Machine-learning estimates, not calculations

{"formula": "o-HfO2", "sg": "Pca21", "case": "single Ti atom replacing Hf and Ta substituting for Hf on neighbouring sites", "xc": "ML-predicted HSE06", "fixed-charge binding energy (q = -4) [eV]": -0.21}
{"formula": "4H-SiC", "case": "Ag_Si-C_Si pair", "xc": "ML-estimated HSE06", "pair binding energy (Ag_Si(-2) + C_Si(0) → Ag_Si–C_Si(-2)) [eV]": 0.53}